Estimates, from a fitted model

For each compound: ML-estimated E_g [electron-volts]; ML-estimated static dielectric constant ε(0); ML-estimated bulk modulus [GPa]
Ni0.5Cr0.5Pb2O5: 1.60 20.5 68
SbH4CCl3: 3.79 5.9 9
Cd0.91Zn0.09Te: 1.57 10.2 42
ZnCd3Te2.4Se1.6: 1.57 10.1 49
Li1.92Na0.08HfTeO6: 4.11 21.1 130
AlAgBa4O6: 3.29 17.2 80
Ga6Cs2Ge3Se14: 2.39 10.7 26
Sr5B3Br0.95Cl0.05O9 (C2221, no. 20): 5.46 9.5 73
Ta2MgSr3O9: 4.49 27.4 150
Gd4SnSe4O4: 1.26 20.0 80
Cu0.32Bi1.9As0.1Se3: 0.68 59 41
Li2ZnSn3S8: 2.11 12.4 52
BiInLa4O9: 3.36 26.5 110
MgAl0.5As1.5: 1.39 16.9 57
MgGe0.9C0.1N2: 4.17 9.3 150
Zn0.79Fe0.21O: 3.19 9.5 140
ZnSrBaSO6: 5.59 12.0 80
Zn0.99Co0.01S: 3.66 8.4 77
Bi3KP2S10: 1.78 27.8 28
NH9PbC5O2W0.25S0.75: 2.93 7.4 16
Ba2.94Sr0.06Tm2Cl2O5: 5.20 15.6 73
Mg0.09Mn0.91SiN2: 3.68 11.3 180
SeF6: 6.77 3.59 6.9
Sn0.9B0.1O2: 3.89 13.1 200
Sb0.59Ce0.41SI: 1.72 28.3 22
BaSm1.8Bi0.2Te4: 1.08 19.2 40
Ba2Sb2Se3O2: 1.74 34.9 35
CdGaSbO: 0.69 19.1 66
Ag2Sb0.05Bi0.95S3: 1.06 34.9 42
TlMnPS3: 2.36 13.4 30
Rh0.02Ir0.98S2: 0.88 16.0 140
Ga5Zn4CsTe12: 1.72 10.9 28